ML estimates.

We ran ML-r2SCAN+rVV10 on a film of Sr (111) on WSi₂ (101) (molybdenum disilicide type) (remark: this method failed a lab check) and found that its ideal work of separation (W_sep) is 2.24 J/m^2.
We ran ML-r2SCAN+rVV10 on a film of Tl (0001) on Ti-terminated Ti₂SnC (0001) (211 MAX type) (remark: this method failed a lab check) and found that its ideal work of separation (W_sep) is 2.46 J/m^2.
When a film of CoAl (110) on Nb₂C (011̄2) (anti-CdI2 type) is calculated with ML-r2SCAN+rVV10 (remark: this method failed a lab check), the ideal work of separation (W_sep) is 3.35 J/m^2.
We ran ML-r2SCAN+rVV10 on a film of Pt (001) on ZrO2-terminated BaZrO₃ (001) (cubic perovskite type) (remark: this method failed a lab check) and found that its ideal work of separation (W_sep) is 1.61 J/m^2.